Nb3Ga/Si(100) contact
functional: ML-r²SCAN with HSE06 band edges
remark: this method failed a lab check
Schottky barrier to the conduction band: 0.31 eV